Machine-learning estimates, not calculations

ML-estimated r2SCAN meta-GGA predicts that diffusion of C-site Zr via C vacancies in 3C-silicon carbide (charge state +1) has a migration barrier of 6.37 eV. ML-estimated r2SCAN meta-GGA gives Sr migration by the vacancy mechanism in Al2O3 (C2/m) (θ-phase, on Al's site, paired with a vacancy of Al, charge -4) a migration barrier of 2.99 eV.